Estimated by a model fitted to DFT

crystal  functional  work of separation W_sep [J/m²]
rhombohedral PdCoO2 (01-12) on a tetragonal CoSn2 (101) substrate  ML-predicted r2SCAN+rVV10  1.7
Fm-3m SrF2(110) on Fdd2 Au2O3(010)  ML-predicted r2SCAN+rVV10  1.02